Estimated by a model fitted to DFT

surrogate HSE06 hybrid DFT run on HZO (HfZrO4) [Pc, #7], Y–P complex (YHf–PZr), ordered alloy phase finished: pair binding energy (energy released on pairing) for (P(Zr)-Y(Hf))′′ from P(Zr)′ + Y(Hf)′ = 0.11 eV
estimated HSE06 hybrid DFT run on 2H-MoS2 [P63/mmc], O on S's site next to interstitial Cu finished: pair binding energy (energy released on pairing) for (O(S)-Cu(i))′ from O(S)× + Cu(i)′ = 0.25 eV
estimated HSE06 hybrid DFT run on magnesium oxide (MgO), P(i) migration, q=+5 finished: migration barrier = 3.22 eV
estimated HSE06 hybrid DFT run on aluminum nitride (AlN), Zr–O complex (ZrAl–ON) finished: pair binding energy (energy released on pairing) for (O(N)-Zr(Al))•• from O(N)• + Zr(Al)• = -0.6 eV
estimated HSE06 hybrid DFT run on germanium (Ge), O–Bi complex (OGe–BiGe) finished: pair binding energy (energy released on pairing) for neutral pair from neutral constituents = 1.49 eV
surrogate HSE06 hybrid DFT run on 4H-silicon carbide, F–Cl complex (FSi–ClSi) finished: pair binding energy (energy released on pairing) for EF at midgap = 1.72 eV
ML-estimated r2SCAN meta-GGA run on bixbyite scandium oxide [Ia-3, #206], Cu(i) migration, q=+1 finished: migration barrier = 1.07 eV
ML-predicted HSE06 hybrid DFT run on Si2N2O [Cmc21], interstitial Fe next to interstitial Na finished: pair binding energy (energy released on pairing) for (Fe(i)-Na(i))• from Fe(i)× + Na(i)• = 0.38 eV
estimated HSE06 hybrid DFT run on tetragonal SrTiO3 [I4/mcm], C on O's site next to Hf on Ti's site finished: pair binding energy (energy released on pairing) for (C(O)-Hf(Ti))•••••• from C(O)•••••• + Hf(Ti)× = 0.07 eV
ML-estimated HSE06 hybrid DFT run on wurtzite BeO [P63mc], Zr on Be's site next to interstitial Fe finished: pair binding energy (energy released on pairing) for (Zr(Be)-Fe(i))• from Zr(Be)• + Fe(i)× = 1.32 eV
ML-r2SCAN meta-GGA run on SnO [P4/nmm], Pd migration by the interstitial mechanism, tetragonal, charge +2 finished: migration barrier = 0.88 eV
ML-predicted HSE06 hybrid DFT run on θ-alumina [C2/m, #12], Mg–Ca complex (MgAl–CaAl) finished: pair binding energy (energy released on pairing) for (Ca(Al)-Mg(Al))′′ from Ca(Al)′ + Mg(Al)′ = -0.52 eV
estimated HSE06 hybrid DFT run on wurtzite GaN [P63mc], interstitial Ga next to interstitial N (remark: shallow levels aren't counted) finished: (3+/2+) level's depth below the conduction band minimum = 2.86 eV
ML-HSE06 hybrid DFT run on α-quartz GeO2 [P3121], C on O's site next to Ga on Ge's site (remark: shallow levels aren't counted) finished: (2+/+) level relative to the valence band maximum = 1.79 eV
estimated HSE06 hybrid DFT run on h-boron nitride [P6_3/mmc, #194], Ga–Al complex (GaB–AlB) finished: pair binding energy (energy released on pairing) for (Al(B)-Ga(B))× from Al(B)× + Ga(B)× = -0.1 eV
surrogate HSE06 hybrid DFT run on tetragonal rutile tin dioxide, C–O complex (C(i)–O(Sn)) (remark: shallow levels aren't counted) finished: (3+/2+) level relative to the valence band maximum = 1.05 eV
ML-predicted r2SCAN meta-GGA run on gallium antimonide (GaSb), Zr(i) migration, q=+1 finished: migration barrier = 1.7 eV
ML-estimated HSE06 hybrid DFT run on monoclinic HfO2 [P21/c], Cd on Hf's site next to Sc on Hf's site finished: pair binding energy (energy released on pairing) for (Cd(Hf)-Sc(Hf))′′′ from Cd(Hf)′′ + Sc(Hf)′ = -0.33 eV
ML-estimated r2SCAN meta-GGA run on zircon-type hafnium silicate [I4_1/amd, #141], W(i) migration, q=+3 finished: migration barrier = 1 eV
ML-estimated HSE06 hybrid DFT run on zinc telluride (ZnTe), Se(i) migration, q=-2 finished: migration barrier = 1.16 eV
estimated r2SCAN meta-GGA run on molybdenum (Mo), Mo-vacancy-assisted migration of Mo-site F finished: migration barrier = 1.24 eV
ML-predicted HSE06 hybrid DFT run on baddeleyite (zirconia), Ga–Ga complex (GaZr–GaO) (remark: shallow levels aren't counted) finished: (-/2-) level's depth below the conduction band minimum = 1.64 eV
ML-predicted HSE06 hybrid DFT run on alpha-quartz SiO2 [P3221], F on O's site next to Re on Si's site finished: pair binding energy (energy released on pairing) for (F(O)-Re(Si))•• from F(O)• + Re(Si)• = -0.39 eV
estimated HSE06 hybrid DFT run on zinc selenide (ZnSe), W–Ti complex (WZn–TiZn) (remark: shallow levels aren't counted) finished: (2+/+) level's depth below the conduction band minimum = 1.16 eV
ML-estimated r2SCAN meta-GGA run on gallium arsenide (GaAs), Co(i) migration, q=0 finished: migration barrier = 0.27 eV
estimated HSE06 hybrid DFT run on beta-silicon nitride, Zr–C complex (ZrSi–CSi) finished: pair binding energy (energy released on pairing) for (C(Si)-Zr(Si))′′′ from C(Si)′′ + Zr(Si)′ = 1.38 eV
estimated HSE06 hybrid DFT run on silicon (Si), As–Ag complex (AsSi–AgSi) (remark: shallow levels aren't counted) finished: (+/0) level relative to the valence band maximum = 0.32 eV
estimated HSE06 hybrid DFT run on anatase titanium dioxide [I4_1/amd, #141], Si–N complex (SiTi–NO) (remark: shallow levels aren't counted) finished: (7+/5+) level's depth below the conduction band minimum = 2.28 eV
ML-HSE06 hybrid DFT run on CuAu-type InGaAs2, Br on As's site next to Ca on Ga's site, an ordered alloy finished: pair binding energy (energy released on pairing) for neutral pair from neutral constituents = 1.58 eV
estimated HSE06 hybrid DFT run on β-Ga2O3 [C2/m], Mo on Ga's site next to interstitial Ga (remark: shallow levels aren't counted) finished: (3+/2+) level relative to the valence band maximum = 3.36 eV
estimated HSE06 hybrid DFT run on cubic indium oxide, Na–Be complex (NaIn–BeIn) finished: pair binding energy (energy released on pairing) for EF at midgap = 0.95 eV
ML-predicted HSE06 hybrid DFT run on indium phosphide (InP), Ag(i) migration, q=+2 finished: migration barrier = 0.65 eV